Properties predicted by machine learning for materials that may not exist

Task: estimate the ML-r2SCAN+rVV10 result for TcCs5O4F2 [Amm2].
Answer: conduction-band effective mass 2.03 mₑ

Q: What does ML-DFT-r2SCAN give for Zn(BH4)2 [I4122]?
A: The conduction-band effective mass is 0.68 mₑ.

Task: estimate the ML-DFT-r2SCAN result for Ta3Nd3Ac2O15 [P2_1/c].
Answer: conduction-band effective mass 2.16 mₑ

Task: estimate the ML-DFT-r2SCAN result for Co12SrO19 [Ima2].
Answer: conduction-band effective mass 4.0 mₑ

Task: estimate the ML-DFT-r2SCAN result for MnC2O4 [Pnma].
Answer: conduction-band effective mass 4.1 mₑ

Task: estimate the ML-HSE06 with spin-orbit coupling where it matters, over all directions result for MgScGaO4 [P2/m].
Answer: conduction-band effective mass 0.44 mₑ

Q: What does ML-DFT-r2SCAN give for AuNaH2F8 [C2/m]?
A: The conduction-band effective mass is 7.3 mₑ.

Q: What does ML-r2SCAN+rVV10 give for H31C34Br2N3O7 [P3m1]?
A: The conduction-band effective mass is 9.6 mₑ.

Q: What does ML-r2SCAN+rVV10 give for Ba2SrGa6Se12 [C2]?
A: The conduction-band effective mass is 0.39 mₑ.

Task: estimate the ML-r2SCAN+rVV10 result for C13H11CoNO6 [P-1].
Answer: conduction-band effective mass 6.1 mₑ

Task: estimate the ML-r2SCAN+rVV10 result for MgC4N2H4Cl2 [C2/m].
Answer: conduction-band effective mass 2.8 mₑ

Q: What does ML-r2SCAN+U give for V(AsO4)F [Pnma]?
A: The conduction-band effective mass is 3.4 mₑ.

Task: estimate the ML-DFT-r2SCAN result for Bi4CuFe2Ac2Li6O16 [Pm].
Answer: conduction-band effective mass 5.2 mₑ

Q: What does ML-r2SCAN+rVV10 give for C4H7O3V [Pc]?
A: The conduction-band effective mass is 12.0 mₑ.

Q: What does ML-r2SCAN+rVV10 give for CsBiMgS3 [P21/m]?
A: The conduction-band effective mass is 0.53 mₑ.

Task: estimate the ML-r2SCAN+U result for CoSrF4 [Ama2].
Answer: conduction-band effective mass 24.9 mₑ